Estimates, from a fitted model

# ML-estimated Young modulus [GPa]; ML-estimated enthalpy of formation [eV/atom]; ML-estimated melting point [K]
ErCr4Ge8: 186, -0.22, 1316
Hf0.99Te0.01C0.967: 440, -1.09, 4153
Zr0.87Ni2Sn2.13: 148, -0.49, 1472
Ti0.66Ta0.33V0.01C0.9N0.1: 482, -0.98, 3005
RbCrF4: 74, -3.09, 1273
CuBiSe2: 50, -0.31, 921
Zr0.92Ti0.08C0.94: 397, -1.05, 3461
Ti0.17V0.83C (space group Fm-3m): 471, -0.61, 2878
Al0.9Co0.1: 130, -0.19, 1037
Ti0.87Mo0.13C: 477, -0.89, 3043
Ca0.65Au0.35MgBi2: 47.3, -0.48, 848
RhSbTi: 155, -0.88, 1792
Ta0.96Nb0.04C0.994: 512, -0.74, 4024
Ba0.92Ni4Sb7.14Ge4.86: 115, -0.29, 1032
FeMn2: 209, -0.04, 1535
Er2Lu2In2Si6O21: 179, -3.22, 2073
BCN2: 121, -0.37, 904
FTe: 30.3, -1.22, 568
Li2SrMg2Ge2: 75, -0.48, 1197
ZrRhN: 317, -1.32, 2178
Ba2CaSb3 (space group P-1, no. 2): 47.0, -1.10, 1431
Ge0.8Sn0.2: 95, 0.02, 814
Sc2B2Rh: 250, -0.89, 1915
Pt0.5Nb0.5C: 281, -0.18, 1981